ML estimates for real and hypothetical materials (not calculations):

orthorhombic Au₃Cu₂La₃ (#63) / ML-DFT (r2SCAN) / E_form: -0.62 eV per atom
Sr5Ca2 (C2/c) / ML-DFT (r2SCAN) / E_form: 0.02 eV per atom
trigonal In₃Ni₃Ge₂Pd₂ (#147) / ML-DFT (r2SCAN) / E_form: -0.30 eV per atom
rhombohedral Ni₃ZnS₄ (#160) / ML-optB86b-vdW / E_form: -0.47 eV per atom